Neural-network predictions for real and hypothetical materials (not simulated directly):

With ML-r²SCAN, we obtain for a Ge2O8SbY(111) slab [P21/c] an ionization potential of 7.29 eV.
With ML-r²SCAN, we obtain for the (100) surface of RaTiNb2S6O2 [P21] an ionization potential of 6.01 eV.
Calculations on an AgPRb2S4(100) slab [P-1] with ML-r2SCAN+rVV10 yield an ionization potential of 4.64 eV.
Calculations on an ordered Cd0.2Zn0.8Te(100) slab [I-4m2] with ML-r²SCAN yield an ionization potential of 5.47 eV.
Calculations on the (10-12) surface of Sr3In4Ga2As6 [P63mc] with ML-r²SCAN yield an ionization potential of 3.72 eV.
With ML-r2SCAN+rVV10, we obtain for an AgAlCd2Se4(001) slab [I-42m] an ionization potential of 5.66 eV.
With ML-r²SCAN, we obtain for a CO3Si(01-2) slab [P-1] an ionization potential of 7.30 eV.
Calculations on a CaCoCrO8V(20-1) slab [P21/m] with ML-r²SCAN yield an ionization potential of 7.25 eV.